Machine-learning estimates for possibly hypothetical materials

- Si13B6H26C6O13 in C2/c: ML-r2SCAN+rVV10 m$_h$* (∥ c) 5 m₀
- CsSr$_2$UO$_5$ in Immm: ML-r2SCAN meta-GGA m$_h$* (∥ c) 49 m₀
- ordered Cs0.4375K0.0625Rb0.5I in P-1: ML-r2SCAN+rVV10 m$_h$* (∥ c) 4 m₀
- Cl4I2K2Th in I4/mmm, tetragonal: ML-r2SCAN+rVV10 m$_h$* (∥ c) 1.3 m₀